CdSiTe3 [P-31m], (10-13) face, from the bulk band edges by ML-r²SCAN+rVV10 → E_vac − E_VBM 5.3 eV